YNbF₆ in P2₁/m by ML-hybrid DFT (HSE06) => estimated electronic band gap 2.14 eV
Sr₃ZnGe₂O₈ in P-3m1 by ML-hybrid DFT (HSE06) => estimated electronic band gap 5.02 eV